AgLiAt₂ (P3m1, trigonal), (011̄2)-oriented surface; ML-r2SCAN; predicted surface electronic gap 1.84 eV
bismuth(III) oxide (Bi₂O₃) (P23, cubic), (211)-oriented surface; ML-r2SCAN+rVV10; predicted surface electronic gap 2.70 eV
Ba3Ca3Si2O2 (Fmmm), (111) surface; ML-r2SCAN+rVV10; predicted surface electronic gap 0.15 eV
GeTe₃ (P4̄2₁m, tetragonal), (110)-oriented surface; ML-r2SCAN+rVV10; predicted surface electronic gap 0.25 eV
CaAs2 (P21/c), (100) surface; ML-r2SCAN+rVV10; predicted surface electronic gap 0.43 eV
H₃OSrBr₃ (Pnma, orthorhombic), (101)-oriented surface; ML-r2SCAN+rVV10; predicted surface electronic gap 4.59 eV
Ta₂Ra₅O₁₀ (R3m, rhombohedral), (0001)-oriented surface; ML-r2SCAN; predicted surface electronic gap 2.68 eV
Ni(NO3)2 (Pa-3), (100) surface; ML-r2SCAN; predicted surface electronic gap 2.82 eV
La2AlRuO6 (R-3), (11-20) surface; ML-r2SCAN; predicted surface electronic gap 0.43 eV
mercury telluride (HgTe) (P6₃mc, hexagonal), (101̄0)-oriented surface; ML-r2SCAN+rVV10; predicted surface electronic gap 0.00 eV
iron(II) selenate (FeSeO₄) (Pnma, orthorhombic), (100)-oriented surface; ML-r2SCAN+U; predicted surface electronic gap 2.10 eV
K2Li4SbAs (Pmm2), (100) surface; ML-r2SCAN; predicted surface electronic gap 0.82 eV